Compound; Space group; System; Functional; Result
monoclinic KV3S8; P2_1/m, #11; -; ML-HSE06; predicted least direct gap 1.14 eV
tetragonal Mg6Ta3TiCu2Sn4; P4_2/mmc, #131; -; ML-r2SCAN; states at Fermi level with spin-orbit coupling 0.385 per eV per atom
ScAg2In; Fm-3m; neutral Sc vacancy; ML-r2SCAN; change of the net moment by a vacancy 0.002 μB
CaLa2Au8; C2/m; -; ML-r2SCAN; interband ε2 (3 eV) 8.1
cubic LiNa3TiS4; P-43m, #215; -; ML-r2SCAN shifted to the HSE06 gap; Abbe number 14.4
tetragonal Ag5(NbO4)Se; P4/nmm, #129; -; ML-r2SCAN; mean phonon frequency 222 cm-1
Sr2Bi2O2Se3; C2/m; -; ML-r2SCAN; Debye temperature 212 K
CeZn4Ga21B9; P4/mbm; -; ML-r2SCAN; interband ε2 (5 eV) 5.69
Fm-3m Ca(111)/P6_3/mmc WSe2(0001); -; -; ML-r2SCAN+rVV10; interface dipole -0.99 eV
orthorhombic Co12GeBi4Pd; Immm, #71; -; ML-r2SCAN; interband ε2 (1.5 eV) 29.6
monoclinic SrCa7Zn8O16; Cm, #8; -; ML-r2SCAN; vibrational free energy (1000 K) -259 meV/atom
tetragonal Sr4NiF10; I4/m, #87; -; ML-r2SCAN+U; elastic constant (C13) 52 GPa
triclinic Hf8O15; P1, #1; -; ML-r2SCAN; strongest infrared line 347 cm-1
hexagonal WSeO; P6_3mc, #186; -; ML-r2SCAN+rVV10; gap slope with pressure -47 meV/GPa
monoclinic C5H4ZnN2O5; P2_1, #4; -; ML-r2SCAN+rVV10 and r2SCAN; largest thickness coupling k2 1.61 %
hexagonal RbNbS2; P6_3/mmc, #194; -; ML-r2SCAN; isochoric specific heat at 298 K 0.365 J/(g K)
orthorhombic Sr3Se4; Pbam, #55; -; ML-r2SCAN; hole polaron binding 58 meV
monoclinic Ba3Mn2SnO9; P2_1, #4; -; ML-r2SCAN+U and HSE06; total infrared intensity 13523 km/mol
triclinic Rb2ThTl2SnHg2Te8; P-1, #2; -; ML-r2SCAN+rVV10; vibrational free energy (200 K) -38.5 meV/atom
Li2Ca2US6; C2/m; -; ML-r2SCAN; r2SCAN gap without the coupling 1.21 eV
rhombohedral Li2Hf(OH)6; R-3, #148; -; ML-r2SCAN+rVV10; predicted least direct gap slope with log volume -1.97 eV
orthorhombic Cu2In; Cmcm, #63; -; ML-r2SCAN; colour CIELAB (L*) 81.4
orthorhombic Pt5Mn; Cmmm, #65; -; ML-r2SCAN; permittivity at 633 nm (ε1) -13.7
cubic NbCo4Ga; F-43m, #216; -; ML-r2SCAN; mean field temperature 1252 K